A fitted model's guesses for known or invented materials (not first-principles results):

* Gd2TiZn3BRu2 [C2, No. 5]: ML-r²SCAN cohesive energy 4.43 eV/atom